# ML estimates (not calculations)

F6 In3 V1 in R-3m, #166
functional: ML-r2SCAN+U
remark: without LO-TO splitting
highest Γ-point phonon frequency: 495 cm⁻¹

Nd2Al5Sn5 in Amm2
functional: ML-DFT-r2SCAN
remark: without LO-TO splitting
highest Γ-point phonon frequency: 285 cm⁻¹

O3 Sc1 Y1 in Pnma, #62
functional: ML-r2SCAN+U
remark: without LO-TO splitting
highest Γ-point phonon frequency: 674 cm⁻¹

Ag1 Na3 Se2 in Ibam, #72
functional: ML-DFT-r2SCAN
remark: without LO-TO splitting
highest Γ-point phonon frequency: 229 cm⁻¹

Li1 Nb3 O8 in Cm, #8
functional: ML-DFT-r2SCAN
remark: without LO-TO splitting
highest Γ-point phonon frequency: 951 cm⁻¹

O5 Sn1 Sr3 in P4/ncc, #130
functional: ML-r2SCAN0
remark: without LO-TO splitting
highest Γ-point phonon frequency: 750 cm⁻¹

Hf7 Ni1 O16 Sr1 in P1, #1
functional: ML-DFT-HSE06
remark: without LO-TO splitting
highest Γ-point phonon frequency: 779 cm⁻¹

As1 Ga2 S1 in P-3m1, #164
functional: ML-r2SCAN+rVV10
remark: without LO-TO splitting
highest Γ-point phonon frequency: 338 cm⁻¹

Gd2MnN3 in Immm
functional: ML-DFT-r2SCAN
remark: without LO-TO splitting
highest Γ-point phonon frequency: 587 cm⁻¹

Be1 N2 Ti4 in Fd-3m, #227
functional: ML-DFT-r2SCAN
remark: without LO-TO splitting
highest Γ-point phonon frequency: 681 cm⁻¹

Be1 O7 Si2 Sn2 in P-421m, #113
functional: ML-DFT-r2SCAN
remark: without LO-TO splitting
highest Γ-point phonon frequency: 1059 cm⁻¹

Ga2 In1 Nb2 Sb1 in I-42d, #122
functional: ML-DFT-r2SCAN
remark: without LO-TO splitting
highest Γ-point phonon frequency: 253 cm⁻¹

Ag1 K1 Se1 in P4/nmm, #129
functional: ML-r2SCAN+rVV10
remark: without LO-TO splitting
highest Γ-point phonon frequency: 157 cm⁻¹

Ta2Ir2GaSb in P2
functional: ML-DFT-r2SCAN
remark: without LO-TO splitting
highest Γ-point phonon frequency: 232 cm⁻¹

At21 I7 Y4 in P-1, #2
functional: ML-r2SCAN+rVV10
remark: without LO-TO splitting
highest Γ-point phonon frequency: 188 cm⁻¹

Ba6 Nb3 O14 in P3, #143
functional: ML-DFT-r2SCAN
remark: without LO-TO splitting
highest Γ-point phonon frequency: 814 cm⁻¹

Sc2NBr2Cl in C2/m
functional: ML-r2SCAN+rVV10
remark: without LO-TO splitting
highest Γ-point phonon frequency: 617 cm⁻¹

As2 Cu2 Ge1 Pd3 Te3 in P-4, #81
functional: ML-DFT-r2SCAN
remark: without LO-TO splitting
highest Γ-point phonon frequency: 237 cm⁻¹

YOCl in P4/nmm
functional: ML-DFT-r2SCAN
remark: without LO-TO splitting
highest Γ-point phonon frequency: 529 cm⁻¹

Ca1 O9 Sr3 Ta2 in P21/c, #14
functional: ML-DFT-r2SCAN
remark: without LO-TO splitting
highest Γ-point phonon frequency: 836 cm⁻¹

RbMgAlP2 in P21/c
functional: ML-DFT-r2SCAN
remark: without LO-TO splitting
highest Γ-point phonon frequency: 424 cm⁻¹

CoGe in P42/n
functional: ML-DFT-r2SCAN
remark: without LO-TO splitting
highest Γ-point phonon frequency: 320 cm⁻¹

Cs1 In2 K1 Sb8 in Pmn21, #31
functional: ML-r2SCAN+rVV10
remark: without LO-TO splitting
highest Γ-point phonon frequency: 193 cm⁻¹

NiPbF6 in R-3
functional: ML-r2SCAN+U
remark: without LO-TO splitting
highest Γ-point phonon frequency: 537 cm⁻¹

C2H8N4O4Se in Cm, #8
functional: ML-DFT-r2SCAN
remark: without LO-TO splitting
highest Γ-point phonon frequency: 3578 cm⁻¹

B6 Be5 Li8 O18 in P-1, #2
functional: ML-r2SCAN+rVV10
remark: without LO-TO splitting
highest Γ-point phonon frequency: 1413 cm⁻¹

C8 Ta1 Ti7 in Fm-3m, #225
functional: ML-DFT-r2SCAN
remark: without LO-TO splitting
highest Γ-point phonon frequency: 738 cm⁻¹

In3 Mg2 Te8 Ti1 in R-3m, #166
functional: ML-DFT-r2SCAN
remark: without LO-TO splitting
highest Γ-point phonon frequency: 249 cm⁻¹

Ni2 O7 V2 in C2/m, #12
functional: ML-r2SCAN+U
remark: without LO-TO splitting
highest Γ-point phonon frequency: 956 cm⁻¹

Ga1 I4 Na1 in Pnma, #62
functional: ML-r2SCAN+rVV10
remark: without LO-TO splitting
highest Γ-point phonon frequency: 238 cm⁻¹

LaVO4 in I41/amd
functional: ML-DFT-HSE06
remark: without LO-TO splitting
highest Γ-point phonon frequency: 905 cm⁻¹

O6 Rb2 Te1 Th1 in Fm-3m, #225
functional: ML-r2SCANh
remark: without LO-TO splitting
highest Γ-point phonon frequency: 785 cm⁻¹